Estimates, from a fitted model

Table. ML-estimated θ_D [K].
Er8Zn2SbPd4: 210
Sr3N2Si2: 340
Na0.11Al0.98Si1.89Ga0.014: 500
Er0.99Sc0.01: 190
Cu3YSe4: 220
MgAg2SnSe4 (I222): 180
TbZnIn: 270
Ir0.9Sb0.84S0.3Se0.7: 300